Estimates for ideal, clean interfaces

## cubic YMg(110) deposited on trigonal SiO2(10-10)
ML-estimated r2SCAN+rVV10 results
remark: this method failed a lab check: work of separation
work of separation (WoS): 3.4 J/m²